Estimates, from a fitted model

For each compound: ML-estimated energy gap [eV]; ML-estimated atomic volume Ω [Å³]; ML-estimated total thermal conductivity [W m⁻¹ K⁻¹]; ML-estimated volume modulus [gigapascals]
Rb2AuNaBr6: 1.51 33.8 0.455 14.8
CsTa₀.₀₃P₀.₉₇N₂: 4.19 17.38 3.80 59
La0.38Ti1.62O2.28N0.66: 0.61 11.19 3.14 182
TlPS₂: 2.41 25.1 1.13 18.5
Bi₁.₅₈Ga₀.₄₂HgS₄ (bismuth gallium mercury sulfide): 1.44 24.5 0.55 39.9
ZnIn₂S₃.₂Te₀.₈: 2.28 25.7 2.11 40.8
Mg₂.₉₁Zn₀.₀₉SSe₂: 4.33 19.89 2.48 65
Ca₂PtZrO₆ (calcium platinum zirconium oxide): 2.47 12.02 4.06 167
KTa₀.₉Nb₀.₁O₃ (potassium tantalum niobium oxide): 3.44 12.86 8.3 176
K₀.₆Tl₀.₄InSe₂ (potassium thallium indium selenide): 1.89 29.8 0.58 21.3
Ti(BiO₃)₂ (P4₂/mnm): 2.04 13.12 2.94 129
Na₀.₉₅NbAg₀.₀₅Cl₆ (sodium niobium silver chloride): 2.46 26.4 0.89 12.2
Y0.38Al0.62N: 4.04 12.30 6.2 153
Li₂Cd₃(GeS₄)₂: 3.09 22.3 1.89 40.8
AgMg₂InS₄ (silver magnesium indium sulfide): 2.81 23.4 1.84 57
SnBi4Se6.58S0.42: 0.46 27.9 0.63 43.3
Cu₂ZnSn₀.₂Si₀.₈S₄: 2.52 18.57 2.05 88
CaCd2Bi2: 0.05 29.7 1.30 41.2
BaAg₂GeTe₄: 0.93 31.6 0.52 30.1
Ru₀.₉₆Nb₀.₀₄Cl₂O: 1.09 18.97 3.68 30.3
Ba₂CaW₀.₈₅Cr₀.₁₅O₆: 3.08 14.73 2.42 121
Ba3As3ClO10: 4.87 17.23 1.81 61
Li₀.₀₂Ag₀.₉₈AlSe₂ (lithium silver aluminum selenide): 2.64 24.0 0.75 57
K0.2Cs0.8Br: 6.82 40.0 0.68 15.4
Sb₇F₆: 1.58 22.1 7.7 27.9
K₂.₉₆Li₀.₀₄B₆ClO₁₀: 6.92 13.00 2.31 54
N₁.₈₄As₀.₁₆: 4.84 16.64 2.31 6.7
Sc0.96Y0.04N: 1.25 11.43 15.4 218
Cu₁.₆₁Al₀.₉Se₁.₃₉ (copper aluminum selenide): 2.13 18.54 3.75 65
NaLa₁.₄TaBi₀.₆O₆: 3.34 14.15 1.19 113
EuBe₂N₂ (europium beryllium nitride): 1.51 11.29 12.8 119
K₃PS₃ (R3m): 3.51 28.2 1.13 17.8